Machine-learning estimates for materials that may not exist (not calculations).

Mg2CuO3 (space group P-3m1)
functional: ML-r2SCAN
ε_inf: 4.66

HgP2 (space group P-3m1)
functional: ML-r2SCAN
ion-clamped dielectric constant (r²SCAN): 19.5

BaCu(SiO3)2 (space group C2/c)
functional: ML-r2SCAN and HSE06
ε_inf: 2.96

Ca3FeGe2O8 (space group Pmc21)
functional: ML-HSE06, on the structure from r2SCAN+U
ε_inf: 3.18

Nb2O2(S2O5)(SO3)2 (space group Pc)
functional: ML-r2SCAN
ε_inf: 3.63

LiZn2AlTe4 (space group Pmn21)
functional: ML-r2SCAN
ion-clamped dielectric constant (r²SCAN): 6.56

Rb2LiNbO4 (space group Cmc21)
functional: ML-r2SCAN
ε_inf: 2.70

Mg3Ga2Se6 (space group P-3m1)
functional: ML-HSE06
ε_inf: 5.91

BeGeAl2N4 (space group I-42m)
functional: ML-r2SCAN
ion-clamped dielectric constant (r²SCAN): 4.59

PbAl2Ge2O8 (space group Pmm2)
functional: ML-r2SCAN
ε_inf: 3.06

Ba4S2Kr3F34 (space group Fdd2)
functional: ML-r2SCAN
ε_inf: 2.30

ScAlBrNO8 (space group P-3m1)
functional: ML-HSE06
ε_inf: 2.97

Hf4CuC3N10 (space group Pnma)
functional: ML-r2SCAN
ε_inf: 6.38

MnCo2O4 (space group Fd-3m)
functional: ML-r2SCAN+U and HSE06
ε_inf: 5.39

Nb4SbAs3O20 (space group P2_1)
functional: ML-r2SCAN
ion-clamped dielectric constant (r²SCAN): 4.03

RbTaSe3 (space group P2_1/c)
functional: ML-r2SCAN
ion-clamped dielectric constant (r²SCAN): 7.70

Na6MnS4 (space group P63mc)
functional: ML-r2SCAN+rVV10 and HSE06
ε_inf: 3.56

CsInTe2 (space group I4/mcm)
functional: ML-HSE06
ε_inf: 5.99

SrY2Al2O7 (space group I4/mmm)
functional: ML-HSE06
ε_inf: 3.66

K4IrO5 (space group I4)
functional: ML-HSE06
ε_inf: 3.36

Li6Sn2O7 (space group P-1)
functional: ML-r2SCAN
ion-clamped dielectric constant (r²SCAN): 3.24

Li2HgGeSe3Te (space group Cm)
functional: ML-r2SCAN
ion-clamped dielectric constant (r²SCAN): 6.93

NaLi17O9 (space group P1)
functional: ML-HSE06, on the structure from r2SCAN0
high-frequency dielectric constant (HSE06): 2.66

Ca10As2S7 (space group Cmc21)
functional: ML-HSE06
ε_inf: 5.28

NaBaSbSe3 (space group P2_1/c)
functional: ML-HSE06
ε_inf: 5.95

MgZr(BO3)2 (space group R-3)
functional: ML-HSE06, on the structure from r2SCAN+U
ε_inf: 3.25

Sr7GeN6 (space group Pbcn)
functional: ML-r2SCAN
ε_inf: 5.77

AgIn4GaSe8 (space group P-42m)
functional: ML-HSE06
ε_inf: 6.71

Rb10BeSn2F10 (space group I-4)
functional: ML-r2SCAN
ion-clamped dielectric constant (r²SCAN): 2.69

CoMn2SiO4 (space group Cm)
functional: ML-r2SCAN
ε_inf: 5.99

YAg3Se3 (space group R-3)
functional: ML-r2SCAN
ion-clamped dielectric constant (r²SCAN): 8.4

Ca2PbTi4SnO12 (space group Pmm2)
functional: ML-r2SCAN
ion-clamped dielectric constant (r²SCAN): 5.44